Learned estimates of DFT results for real and hypothetical materials

Mg4In3Ge2 in P-1 by ML-r2SCAN meta-GGA -> 66 component of the elastic stiffness tensor in Voigt notation 18.2 GPa
monoclinic CuCa$_2$S$_4$ in C2/m, #12 by ML-r2SCAN meta-GGA -> 66 component of the elastic stiffness tensor in Voigt notation 22.3 GPa
SrCuAlTe3 in P21/m by ML-r²SCAN+rVV10 -> 66 component of the elastic stiffness tensor in Voigt notation 30.6 GPa
AuGaSn in P-1 by ML-r2SCAN meta-GGA -> 66 component of the elastic stiffness tensor in Voigt notation 23.2 GPa
orthorhombic Ba$_{18}$Ti$_4$Nb$_3$In$_{15}$Pt in Pmmm, #47 by ML-r2SCAN meta-GGA -> 66 component of the elastic stiffness tensor in Voigt notation 19.4 GPa
monoclinic Mg$_8$IrPt$_2$ in C2/m, #12 by ML-r2SCAN meta-GGA -> 66 component of the elastic stiffness tensor in Voigt notation 40.0 GPa
monoclinic Si$_{12}$H$_8$NiN$_2$O$_6$ in C2/c, #15 by ML-r²SCAN+rVV10 -> 66 component of the elastic stiffness tensor in Voigt notation 18.5 GPa
orthorhombic BaCa$_2$Zr$_2$O$_7$ in Imm2, #44 by ML-r2SCAN meta-GGA -> 66 component of the elastic stiffness tensor in Voigt notation 68.2 GPa
tetragonal Ti$_5$WRu$_2$ in I4/mmm, #139 by ML-r2SCAN meta-GGA -> 66 component of the elastic stiffness tensor in Voigt notation 53.9 GPa
triclinic C$_{28}$Li$_{32}$CdN$_2$O$_4$P$_2$S$_4$ in P$\bar{1}$, #2 by ML-r²SCAN+rVV10 -> 66 component of the elastic stiffness tensor in Voigt notation 42.6 GPa
orthorhombic Al$_3$GaCuPd$_4$Au in Cmm2, #35 by ML-r2SCAN meta-GGA -> 66 component of the elastic stiffness tensor in Voigt notation 56.6 GPa
tetragonal Mo$_3$H$_6$P$_2$O in I4$_1$/a, #88 by ML-r²SCAN+rVV10 -> 66 component of the elastic stiffness tensor in Voigt notation 38.4 GPa